## amorphous Zn66Ge25W9 oxide
ML-DFT (r2SCAN) results
remark: a learned potential made the glass
static relative permittivity ε$_{r}$: 11.9

## amorphous HfO$_{2}$-GeO$_{2}$-ZrO$_{2}$-Al$_{2}$O$_{3}$ (molar ratio 53.1:31.2:11.5:4.2)
ML-DFT (r2SCAN) results
remark: a learned potential made the glass
static relative permittivity ε$_{r}$: 14.7

## amorphous Se$_{51}$Sb$_{38}$Mg$_{11}$
ML-DFT (r2SCAN) results
remark: a learned potential made the glass
static relative permittivity ε$_{r}$: 25.2

## amorphous Te$_{48}$Sb$_{36}$Ge$_{16}$
ML-DFT (r2SCAN) results
remark: a learned potential made the glass
static relative permittivity ε$_{r}$: 41.8

## amorphous B$_{0.7}$Si$_{0.3}$O$_{1.12}$N$_{0.35}$
ML-DFT (r2SCAN) results
remark: a learned potential made the glass
static relative permittivity ε$_{r}$: 4.05

## amorphous Se$_{85}$Te$_{9}$Ag$_{6}$
ML-DFT (r2SCAN) results
remark: a learned potential made the glass
static relative permittivity ε$_{r}$: 14.4

## amorphous Te39Sb12S49
ML-DFT (r2SCAN) results
remark: a learned potential made the glass
static relative permittivity ε$_{r}$: 23.2

## amorphous SiO$_{2}$-Nb$_{2}$O$_{5}$ (molar ratio 94.2:5.8)
ML-DFT (r2SCAN) results
remark: a learned potential made the glass
static relative permittivity ε$_{r}$: 4.42

## amorphous TeO$_{2}$-Y$_{2}$O$_{3}$ (molar ratio 78.8:21.2)
ML-DFT (r2SCAN) results
remark: a learned potential made the glass
static relative permittivity ε$_{r}$: 16.8

## amorphous Se$_{70}$Sb$_{25}$Ag$_{5}$
ML-DFT (r2SCAN) results
remark: a learned potential made the glass
static relative permittivity ε$_{r}$: 22.6

## amorphous In$_{2}$O$_{3}$-CaO-SiO$_{2}$ (molar ratio 63.9:24.6:11.5)
ML-DFT (r2SCAN) results
remark: a learned potential made the glass
static relative permittivity ε$_{r}$: 14.8

## amorphous HfO$_{2}$-SiO$_{2}$ (molar ratio 71:29)
ML-DFT (r2SCAN) results
remark: a learned potential made the glass
static relative permittivity ε$_{r}$: 13.2

## amorphous N$_{55}$P$_{45}$ (ρ = 2.800 g/cm³)
ML-DFT (r2SCAN) results
remark: a learned potential made the glass
static relative permittivity ε$_{r}$: 8.3

## amorphous Co40Ba28Ti21Si11 oxide
ML-DFT (r2SCAN) results
remark: a learned potential made the glass
static relative permittivity ε$_{r}$: 13.5

## amorphous La$_{2}$O$_{3}$-Ta$_{2}$O$_{5}$ (molar ratio 55:45)
ML-DFT (r2SCAN) results
remark: a learned potential made the glass
static relative permittivity ε$_{r}$: 21.5

## amorphous Ga$_{2}$O$_{3}$-B$_{2}$O$_{3}$-TiO$_{2}$ (molar ratio 70.1:16.8:13.1)
ML-DFT (r2SCAN) results
remark: a learned potential made the glass
static relative permittivity ε$_{r}$: 10.4

## amorphous Se$_{87}$Te$_{8}$Si$_{5}$
ML-DFT (r2SCAN) results
remark: a learned potential made the glass
static relative permittivity ε$_{r}$: 9.5

## amorphous HfO$_{2}$-ZrO$_{2}$-Al$_{2}$O$_{3}$ (molar ratio 60.3:33.9:5.8)
ML-DFT (r2SCAN) results
remark: a learned potential made the glass
static relative permittivity ε$_{r}$: 19.7

## amorphous ZnO-Ga$_{2}$O$_{3}$-SnO$_{2}$-Al$_{2}$O$_{3}$ (molar ratio 68.6:11.8:13:6.5)
ML-DFT (r2SCAN) results
remark: a learned potential made the glass
static relative permittivity ε$_{r}$: 12.3

## amorphous ZrO$_{2}$-Nb$_{2}$O$_{5}$ (molar ratio 79.5:20.5)
ML-DFT (r2SCAN) results
remark: a learned potential made the glass
static relative permittivity ε$_{r}$: 23.9

## amorphous La$_{2}$O$_{3}$-HfO$_{2}$-Sc$_{2}$O$_{3}$-ZrO$_{2}$ (molar ratio 31.7:43.7:9.2:15.5)
ML-DFT (r2SCAN) results
remark: a learned potential made the glass
static relative permittivity ε$_{r}$: 22.9

## amorphous HfO$_{2}$-Ta$_{2}$O$_{5}$ (molar ratio 81:19)
ML-DFT (r2SCAN) results
remark: a learned potential made the glass
static relative permittivity ε$_{r}$: 19.1

## amorphous Si$_{0.59}$Al$_{0.41}$O$_{1.26}$N$_{0.36}$
ML-DFT (r2SCAN) results
remark: a learned potential made the glass
static relative permittivity ε$_{r}$: 6.57

## amorphous Ti$_{51}$Ta$_{25}$H$_{24}$ (ρ = 2.081 g/cm³)
ML-DFT (r2SCAN) results
remark: a learned potential made the glass
static relative permittivity ε$_{r}$: 16.4